Machine-learning estimates, not calculations

At the ML-r²SCAN+rVV10 level, a Gd2BiO2(001) (I4/mmm)/MgTe(11-20) (P63mc) junction (remark: this method failed a lab check: work of separation) shows a work of separation (WoS) of 1.15 J/m2.
According to ML-r²SCAN+rVV10, Ru(0001) in contact with KMgF3(110) (remark: this method failed a lab check: a work of adhesion's change between two substrates) has an interfacial cleavage energy of 0.64 J/m2.
According to ML-r²SCAN+rVV10, a TiW(110) (Fd-3m) [bcc (110)]/Co2MnAl(110) (Fm-3m) junction has a work of separation (WoS) of 4.69 J/m2.
According to ML-r²SCAN+rVV10, a NbPd3(112) (I4/mmm)/Fe(100) (Im-3m) junction has a work of separation (WoS) of 3.96 J/m2.
According to ML-r²SCAN+rVV10, a ZnO(10-10) (P63mc)/AgAlTe2(101) (I-42d) junction has a work of separation (WoS) of 0.88 J/m2.
At the ML-r²SCAN+rVV10 level, a RuGa2(010) (Fddd)/NdOCl(001) (P4/nmm) junction shows a work of separation (WoS) of 0.35 J/m2.
According to ML-r²SCAN+rVV10, a ScNi2(100) (Fd-3m)/Yb(111) (Fm-3m) junction has a work of separation (WoS) of 2.66 J/m2.
According to ML-r²SCAN+rVV10, P213 PtAl(110) on F-43m BAs(110) (remark: this method failed a lab check: work of separation) has a work of separation (WoS) of 2.44 J/m2.